CuTa5Te8 in F-43m / ML-r²SCAN / predicted band gap: 0.00 eV